Output of a DFT surrogate for materials that may not exist (not calculations):

formula  symmetry  functional  Δn (long-wavelength limit)
Ge4Mo3WF20  #2  ML-r2SCAN+U shifted to the HSE06 gap  0.063
Cs2Mg3Cl8  C2/c  ML-r2SCAN+rVV10 shifted to the HSE06 gap  0.0073
Pb6InCr(BO3)6  #148  ML-r2SCAN+U shifted to the HSE06 gap  0.0248
Al2GeB4O11  #2  ML-r2SCAN shifted to the HSE06 gap  0.077
YPSe4  #63  ML-r2SCAN shifted to the HSE06 gap  0.140
BaMg2(TaO4)2  P-3  ML-r2SCAN shifted to the HSE06 gap  0.0165
GaPO4  #7  ML-r2SCAN shifted to the HSE06 gap  0.0071
Ba6Bi2AsN  #14  ML-r2SCAN+rVV10 shifted to the HSE06 gap  0.065
Cs2Ag2TePS6  #6  ML-r2SCAN+rVV10 shifted to the HSE06 gap  0.226
Na3LaNp2S6  P21  ML-r2SCAN shifted to the HSE06 gap  0.30
RbScPo2  #166  ML-r2SCAN+rVV10 shifted to the HSE06 gap  0.34
FeAsTe  #4  ML-r2SCAN shifted to the HSE06 gap  0.150
Fe8Mn3O11  #166  ML-r2SCAN+U shifted to the HSE06 gap  0.055
K5Ba5Lu3Al2H30  #187  ML-r2SCAN+rVV10 shifted to the HSE06 gap  0.0163
RbTcF5  #15  ML-r2SCAN shifted to the HSE06 gap  0.072
KH  #63  ML-r2SCAN+rVV10 shifted to the HSE06 gap  0.0116
LiHoSe2  #14  ML-r2SCAN shifted to the HSE06 gap  0.046
Ba2InSbO  #156  ML-r2SCAN+rVV10 shifted to the HSE06 gap  0.55
SrY2Se4  #1  ML-r2SCAN+rVV10 shifted to the HSE06 gap  0.052
Ba6V3SbO16  #160  ML-r2SCAN shifted to the HSE06 gap  0.0247
Li4IrWO6  C2  ML-r2SCAN shifted to the HSE06 gap  0.34
MnTi(PO4)2  #11  ML-r2SCAN+U shifted to the HSE06 gap  0.085
Ba2CoSbS6  #12  ML-r2SCAN+U shifted to the HSE06 gap  0.38
Ba3Ga2Sn4O14  #44  ML-r2SCAN shifted to the HSE06 gap  0.0167
Cs5Cr2O12  #12  ML-r2SCAN shifted to the HSE06 gap  0.059
La3OsO7  #63  ML-r2SCAN shifted to the HSE06 gap  0.065
Cs3TlAc2O6  #12  ML-r2SCAN shifted to the HSE06 gap  0.070
Rb3AlSb2  Ibam  ML-r2SCAN+rVV10 shifted to the HSE06 gap  0.168
V2Te9  #15  ML-r2SCAN+rVV10 shifted to the HSE06 gap  0.94
GdAl23Ge6O48  Pm  ML-r2SCAN shifted to the HSE06 gap  0.0138
Ba3Ga2As4  #15  ML-r2SCAN+rVV10 shifted to the HSE06 gap  0.172
Rb3Bi2BrTe6  #12  ML-r2SCAN+rVV10 shifted to the HSE06 gap  0.69